Surrogate-model predictions for known or invented materials (not calculations):

Calculations on a hexagonal Cs2Rb2Cu6O5(10-10) slab (P-62c) with ML-r2SCAN+U yield an IP of 2.57 eV. Calculations on a-Bi0.55P0.29Si0.16O1.87 with ML-r2SCAN+rVV10 (remark: a learned potential made the glass) yield a mass density of 6.26 g/cm^3. Calculations on cubic ordered MgTe0.875S0.125 (P-43m) with ML-HSEsol yield a predicted bandgap energy of 3.05 eV. Calculations on a neutral O vacancy defect in hexagonal HfTi2O3 (P-62m) (at the O-rich extreme) with ML-r2SCAN yield a formation energy of 5.97 eV.